Estimated by a model fitted to DFT

According to ML-hybrid DFT (HSE06), a complex of N incorporated on the O sublattice and a Ni interstitial defect in hafnium silicate in I41/amd (remark: shallow levels aren't counted) has a (+3/+7) defect level above the top of the valence band of 0.19 eV.
According to ML-estimated hybrid DFT (HSE06), As on C's site next to interstitial Li in C in Fd-3m (remark: shallow levels aren't counted) has a (+1/+2) defect level above the top of the valence band of 2.56 eV.
According to ML-estimated hybrid DFT (HSE06), a complex of W incorporated on the Zr sublattice and a Be interstitial defect in monoclinic zirconia (remark: shallow levels aren't counted) has a (0/+2) defect level above the top of the valence band of 4.2 eV.
At the surrogate hybrid DFT (HSE06) level, a complex of C incorporated on the La sublattice and F incorporated on the O sublattice in hexagonal lanthanum oxide (remark: shallow levels aren't counted) shows a (-4/-2) defect level above the top of the valence band of 4.19 eV.
At the ML-predicted hybrid DFT (HSE06) level, Ga on O's site next to Sn on Sc's site in cubic Sc2O3 in Ia-3 (remark: shallow levels aren't counted) shows a (+4/+6) defect level above the top of the valence band of 1.43 eV.
At the estimated hybrid DFT (HSE06) level, Y on Ga's site next to interstitial H in wurtzite GaN in P63mc (remark: shallow levels aren't counted) shows a (-1/+1) defect level above the top of the valence band of 2.83 eV.
At the ML-estimated hybrid DFT (HSE06) level, a complex of Al incorporated on the W sublattice and Ta incorporated on the W sublattice in 2H-tungsten diselenide in P63/mmc (remark: shallow levels aren't counted) shows a (-2/-1) defect level above the top of the valence band of 0.73 eV.
According to surrogate hybrid DFT (HSE06), W on Ga's site next to interstitial Co in beta-Ga2O3 in C2/m (remark: shallow levels aren't counted) has a (+1/+2) defect level above the top of the valence band of 3 eV.
According to ML-estimated hybrid DFT (HSE06), a complex of a H interstitial defect and a N interstitial defect in hafnium oxide in Pca21 (remark: shallow levels aren't counted) has a (+3/+4) defect level above the top of the valence band of 1.13 eV.
According to estimated hybrid DFT (HSE06), a complex of a Fe interstitial defect and a N interstitial defect in 4H-silicon carbide in P63mc (remark: shallow levels aren't counted) has a (-1/0) defect level above the top of the valence band of 2.89 eV.
At the ML-predicted hybrid DFT (HSE06) level, Cu on W's site next to O on S's site in 2H-WS2 in P63/mmc (remark: shallow levels aren't counted) shows a (-1/0) defect level above the top of the valence band of 0.21 eV.
At the ML-estimated hybrid DFT (HSE06) level, a complex of Cl incorporated on the O sublattice and Ta incorporated on the Al sublattice in corundum (alumina) (remark: shallow levels aren't counted) shows a (+2/+3) defect level above the top of the valence band of 4.16 eV.